A fitted model's guesses (not calculations).

Within ML-HSE06 + spin-orbit coupling, In0.0625Ga0.9375As0.875P0.125/AlAs0.875Sb0.125 on GaAs(001) (remark: this method failed a lab check) is found to have a conduction band step from In0.0625Ga0.9375As0.875P0.125 to AlAs0.875Sb0.125 of 0.05 eV.
The (011) facet of MnNbC2 (space group Cmcm) was studied in ML-r2SCAN+rVV10, where its workfunction equals 4.24 eV.
Within ML-r2SCAN+rVV10, the Au(111)–rutile-type MgF2(110) interface (remark: this method failed a lab check) is found to have a separation work of 0.45 J m⁻².
SmTl2O4I (space group P4/mmm) was studied in ML-hybrid DFT (HSE06), where its electronic contribution to the dielectric constant equals 5.45.
the Na(110)–antifluorite-type Li2O(110) interface was studied in ML-r2SCAN+rVV10 with HSE06 band edges, where its n-type Schottky barrier height equals 2.68 eV.
PtZn on top of ZnO(000-1) was studied in ML-r2SCAN with HSE06 band edges (remark: this method failed a lab check), where its n-type Schottky barrier height equals 0.14 eV.
Mg2PdIn (space group F-43m) was studied in ML-DFT (r2SCAN), where its enthalpy of formation equals -0.43 eV per atom.
InTa3S6 (space group P63/mcm) was studied in ML-DFT (r2SCAN), where its enthalpy of formation equals -1.17 eV per atom.
The (-111) facet of La12Sc20O47Te (space group P1) was studied in ML-DFT (r2SCAN), where its surface energy per unit area equals 1.15 J m⁻².
La16MgZr3Pd4Ru2C4 (space group Cmm2) was studied in ML-DFT (r2SCAN), where its plasma frequency ωp equals 1.61 eV.
Within ML-DD-RSH-CAM, a Mg dopant on an In site in InAl3P4 (space group P-43m) (remark: further charges may be stable) is found to have an acceptor ionization energy (0/-) of 0.16 eV.
Within ML-DFT (r2SCAN), O and Lu on each other's sites in Lu(IO3)3 (space group P21/c) (charge: 0) is found to have a formation energy of a pair of neighbouring anti-site defects of 7.27 eV.
InGa14Al (space group Amm2) was studied in ML-DFT (r2SCAN), where its bulk modulus equals 58 GPa.
Within ML-r2SCAN+rVV10, glassy indium hafnium zinc oxide (In0.56Hf0.29Zn0.15O1.57) (remark: a learned potential made the glass) is found to have a gravimetric density of 7.54 g/cm3.
Within an ML model of a learned potential, amorphous As21Ga10Te69 is found to have a specific mass of 5.45 g/cm3.
Hf2Zr3As4 (space group C2/m) was studied in ML-DFT (r2SCAN), where its ħω_p (r²SCAN) equals 2.94 eV.